Estimated by a model fitted to DFT

According to ML-r2SCAN meta-GGA, S interstitial migration in AlN (doubly positive) has a migration barrier of 1.72 eV. At the ML-HSE06 hybrid DFT level, Ru interstitial migration in zinc-blende BAs in F-43m (doubly positive) shows a migration barrier of 2.61 eV.